ML-r2SCAN predicts that Ba1 Mg1 O2 (Cm, monoclinic) has an elastic constant (C66) of 39.7 GPa.

ML-r2SCAN gives Cu1 Ga1 Te3 Zn1 (Cm, monoclinic) an elastic constant (C66) of 20.4 GPa.

ML-r2SCAN predicts that TmZr6Si3 (I-42m) has an elastic constant (C66) of 65.3 GPa.

ML-r2SCAN predicts that Mg2 N4 Sc1 Ta1 (P2/m, monoclinic) has an elastic constant (C66) of 167.7 GPa.

ML-r2SCAN gives Fe5 Hf2 Sn1 (I4/mcm, tetragonal) an elastic constant (C66) of 60.5 GPa.

ML-r2SCAN predicts that Sc2GaSi (P21/m) has an elastic constant (C66) of 69.7 GPa.

ML-r2SCAN predicts that As3 Au4 Ba2 Mg1 (P-4m2, tetragonal) has an elastic constant (C66) of 26.0 GPa.

ML-r2SCAN+U gives Al2 Mn1 Ni1 O6 (P4_1, tetragonal) an elastic constant (C66) of 118.1 GPa.